Neural-network predictions for possibly hypothetical materials (not simulated directly).

[ML-r²SCAN] NaTlMg6S8 (Fm-3m): predicted bandgap = 1.28 eV
[ML-r²SCAN] Nb4ZnGe (P4/mcc, no. 124): predicted bandgap = 0.00 eV